At the ML-r²SCAN+rVV10 level, rhenium(0001) in contact with tungsten disilicide (001) (molybdenum disilicide structure) (remark: this method failed a lab check) shows a W_sep of 4.7 J/m^2.
At the ML-DFT-r2SCAN level, a-MoCo (atomic ratio Mo:Co = 66:34) (remark: a learned potential made the glass) shows a density of 9.9 g/cc.
At the ML-DFT-r2SCAN level, CdSb₄Au₂S₁₀ (space group P1̄, #2) shows an optical dielectric constant calculated with r2SCAN of 9.
According to ML-r²SCAN with HSE06 band edges, Fe on Zn's site in Ag2ZnSnS4 (space group I-42m) (remark: further charges may be stable) has a (0/-) charge transition level above the VBM of 1.7 eV.